Approximate values from a learned model for known or invented materials (not simulated directly).

tetragonal AgCuAl2S4 (silver copper aluminum sulfide) in No. 121, F(S), Δμ at the growth limit of lowest defect ΔHf | ML-r2SCAN with HSE06 band edges (remark: further charges may be stable) | formation energy with Fermi level in mid gap: 1.98 eV
monoclinic B2BaSe4 in No. 9, Be(B), Δμ at the growth limit of lowest defect ΔHf | ML-r2SCAN+rVV10 with HSE06 band edges (remark: further charges may be stable) | formation energy with Fermi level in mid gap: 0.11 eV
cubic LiScCoSb (lithium scandium cobalt antimonide) in No. 216, Va(Li), Δμ at the growth limit of lowest defect ΔHf | ML-r2SCAN with HSE06 band edges (remark: further charges may be stable) | formation energy with Fermi level in mid gap: -0.42 eV
rhombohedral H6OSe2 in No. 146, N(H), Δμ at the growth limit of lowest defect ΔHf | ML-r2SCAN+rVV10 with HSE06 band edges (remark: further charges may be stable) | formation energy with Fermi level in mid gap: 2.18 eV
Sr2GeO4 in Pnma, Cr on Ge's site, in the growth that favours it most | ML-r2SCAN with HSE06 band edges (remark: further charges may be stable) | formation energy with Fermi level in mid gap: -0.06 eV
tetragonal MgP2 (magnesium phosphide) in No. 96, N(P), Δμ at the growth limit of lowest defect ΔHf | ML-r2SCAN with HSE06 band edges (remark: further charges may be stable) | formation energy with Fermi level in mid gap: 1.66 eV
orthorhombic Ca3Sc2N4 (calcium scandium nitride) in No. 62, Va(N), Δμ at the growth limit of lowest defect ΔHf | ML-r2SCAN with HSE06 band edges (remark: further charges may be stable) | formation energy with Fermi level in mid gap: 0.27 eV
CuHg2GaSe4 in I-4, Cu on Hg's site, in the growth that favours it most | ML-r2SCAN with HSE06 band edges (remark: further charges may be stable) | formation energy with Fermi level in mid gap: 0.28 eV
tetragonal Ba3Y2O6 (barium yttrium oxide) in No. 139, Ga(i) | an ML model of the study of a defect (r2SCAN, against HSE06's band edges) (remark: further charges may be stable) | defect's formation energy in mid-gap, under the growth that favours it: -0.29 eV
triclinic Ag2Al4Li2O3S3Se2 in No. 2, Cr(Li), Δμ at the growth limit of lowest defect ΔHf | ML-r2SCAN+rVV10 with HSE06 band edges (remark: further charges may be stable) | formation energy with Fermi level in mid gap: 2.48 eV
monoclinic InGa3N4 (indium gallium nitride) in No. 8, Fe(Ga) | an ML model of the study of a defect (r2SCAN, against HSE06's band edges) (remark: further charges may be stable) | defect's formation energy in mid-gap, under the growth that favours it: 0.77 eV
Al2GeTe in I-42d, Cd on Al's site | an ML model of the study of a defect (r2SCAN+rVV10, against HSE06's band edges, with one trapped carrier's self-interaction removed) (remark: further charges may be stable) | defect's formation energy in mid-gap, under the growth that favours it: 0.68 eV
monoclinic germanium(IV) selenide in No. 14, Ga(Ge), Δμ at the growth limit of lowest defect ΔHf | ML-r2SCAN+rVV10 with HSE06 band edges (remark: further charges may be stable) | formation energy with Fermi level in mid gap: 0.26 eV
monoclinic AsSbSnZn in No. 9, Se(Sb), Δμ at the growth limit of lowest defect ΔHf | ML-r2SCAN+rVV10 with HSE06 band edges (remark: further charges may be stable) | formation energy with Fermi level in mid gap: 1.07 eV
orthorhombic BaNaO9P3 in No. 19, F(O), Δμ at the growth limit of lowest defect ΔHf | ML-r2SCAN with HSE06 band edges (remark: further charges may be stable) | formation energy with Fermi level in mid gap: 0.94 eV
SrBi2Ta2O9 in Cmc21, Sn on Bi's site, in the growth that favours it most | ML-r2SCAN with HSE06 band edges (remark: further charges may be stable) | formation energy with Fermi level in mid gap: 1.07 eV